* Fm-3m Ag(110) on Fm-3m AcH2(111): ML-r2SCAN+rVV10 (remark: this method failed a lab check) work of separation per unit area 1.61 J/m^2
* MoC(10-10) (P-6m2)/SiGe(110) (F-43m): ML-r2SCAN+rVV10 (remark: this method failed a lab check) work of separation per unit area 3.06 J/m^2
* TiB2(10-11) (P6/mmm)/Cd(0001) (P6_3/mmc): ML-r2SCAN+rVV10 (remark: this method failed a lab check) work of separation per unit area 1.70 J/m^2
* GaSb(110) (F-43m)/AgInO2(01-12) (R-3m): ML-r2SCAN+rVV10 (remark: this method failed a lab check) work of separation per unit area 0.87 J/m^2